A fitted model's guesses for possibly hypothetical materials (not first-principles results):

compound; space group; system; functional; remark; VBM depth below vacuum [eV]
KNaSb2Se4; P-1, #2; (010)-oriented surface; ML-r²SCAN+rVV10; -; 4.77
Ca2AuTaS6; P2_1/m, #11; (001)-oriented surface; ML-r2SCAN meta-GGA; -; 6.13
Mg3SN4; P-62m, #189; (0001)-oriented surface; ML-r2SCAN meta-GGA; -; 4.41
In4GaN5; I-4, #82; (100)-oriented surface; ML-r2SCAN meta-GGA; -; 5.13
Cs4Ac4Si3GeSe12S4; P2_1/m, #11; (001)-oriented surface; ML-r²SCAN+rVV10; -; 4.61
RbCrS2; I4_1/a, #88; (110)-oriented surface; ML-r2SCAN meta-GGA; -; 3.30
SrAl2H8; P4/mnc; (100) surface; ML-r2SCAN meta-GGA; -; 6.17
In2BN3; Cmc21; (100) surface; ML-r2SCAN meta-GGA; -; 5.12
BAsO3Se; P1, #1; (1-21)-oriented surface; ML-r²SCAN+rVV10; -; 6.47
Pa3O7F; Cmmm, #65; (310)-oriented surface; ML-r2SCAN meta-GGA; -; 6.79
Cs2SrF4; I4/mmm, #139; (105)-oriented surface; ML-r2SCAN meta-GGA; -; 6.30
NdFeGe2O7; P21/c; (011) surface; ML-r²SCAN+U+rVV10; 4f levels left out; 6.38